# Neural-network predictions

Formula & Space group & Method & Surface energy [J/m2] \\
\hline
ordered Ga$_{0.5}$Al$_{0.5}$ (121) surface & Pnma & ML-DFT-r2SCAN & 0.68 \\